Surrogate-model predictions

formula & space group & system & theory & remark & result \\
\hline
polar orthorhombic HfO2 & Pca21, #29 & Cu(i)-N(O) & surrogate hybrid DFT (HSE06) & shallow levels aren't counted & (3+/2+) level's depth below the conduction band minimum 4.73 eV \\
3C-SiC & F-43m & As on Si's site next to N on C's site & ML-predicted hybrid DFT (HSE06) & - & binding energy of the complex (As(Si)⁺ + N(C)⁺ → (As(Si)-N(C))²⁺, energy cost of separating the pair) -1.01 eV \\